Predictions of a model fitted to DFT for possibly hypothetical materials (not simulated directly)

Calculations on a Si-for-Al substitution in Ga₃AlO₆ (No. 2) with ML-r2SCAN with HSE06 band edges (remark: further charges may be stable) yield a transition level below conduction band (+1/0) of 0.00 eV.
Calculations on Mg₄Ga₃Ir₃Ru (No. 194) with ML-DFT-r2SCAN yield a reflectance (650 nm) of 58.1 %.
With ML-r2SCAN+rVV10 shifted to the HSE06 gap, we obtain for AuRhCl4 (C2/c) an onset of direct absorption at 1 per μm of 2.62 eV.
Calculations on MnScInTe₃ (No. 63) with ML-r2SCAN+rVV10 yield a hole density of states mass of 0.92 m_e.
With ML-r2SCAN+rVV10, we obtain for Bi₂GaSnTe₆ (No. 11) an absorption of a small sphere in water (700 to 1350 nm) of 2.48 μm²/μm³.
Calculations on Ba₂AgGa₄Si₃ (No. 160) with ML-DFT-r2SCAN yield a reflectance (dip in reflectance) of 51.8 %.
With ML-r2SCAN+U shifted to the HSE06 gap, we obtain for MgNiPdO₄ (No. 74) an estimated onset above band gap of 0.821 eV.
Calculations on TeO₄ (No. 15) with ML-r2SCAN+U yield a net magnetic moment of 0.000 μB per atom.
Calculations on Ba₂Ni₃Ru₂Pt₅ (No. 155) with ML-DFT-r2SCAN yield a cohesive energy of 5.23 eV/atom.
Calculations on Cs₄CdI₆ (No. 167) with ML-DFT-HSE06 yield a birefringence of 0.008.
Calculations on CsAg₂CuS₂ (No. 58) with ML-r2SCAN+rVV10 shifted to the HSE06 gap yield a birefringence at long wavelengths of 0.193.
Calculations on Sc₂ZrTaN₅ (No. 14) with ML-r2SCAN shifted to the HSE06 gap yield a refractive index at 589 nm of 3.55.
Calculations on Au₂Tl₃ (No. 194) with ML-DFT-r2SCAN yield a reflectance (dip in reflectance) of 66.3 %.
With ML-DFT-PBEsol, we obtain for Sr3Cu2Ge3 (Cmcm) a largest atomic moment of 0.082 μB.
Calculations on Mg(O₂)₂F₂ (No. 29) with ML-r2SCAN+rVV10 and HSE06 yield a largest shear d of 5.3 pC/N.
Calculations on Bi2V3(AsO4)6 (P1) with ML-r2SCAN+U yield a net magnetic moment of 0.058 μB per atom.
With ML-DFT-r2SCAN, we obtain for Al4SnSe7 (Pc) an elastic constant (C12) of 17 GPa.
Calculations on Cmmm Ta₅B₆(010) on a Pnma TiSi(110) substrate with ML-r2SCAN+rVV10 yield a contact potential of 1.23 eV.
With ML-DFT-r2SCAN, we obtain for MgLa3SbSe4 (P-1) a net magnetic moment of 0.000 μB per atom.
With ML-DFT-r2SCAN, we obtain for IrCu₂Ag (No. 166) a lowest plasma frequency of 4.53 eV.
Calculations on ZrCuGa (No. 150) with ML-DFT-r2SCAN yield a Young's modulus of 190 GPa.
Calculations on Sr₂O₃ZnSi₄ (No. 115) with ML-DFT-r2SCAN yield an interband ε2 (1 eV) of 5.9.
Calculations on Be2ZnRhO5 (Cmc21) with ML-DFT-r2SCAN yield a rms Fermi velocity of 1.05 ×10⁵ m/s.
Calculations on Sr₃BiFeO₆ (No. 167) (at 300 K) with ML-DFT-r2SCAN yield a tunnelling percent of conductivity of 20.0.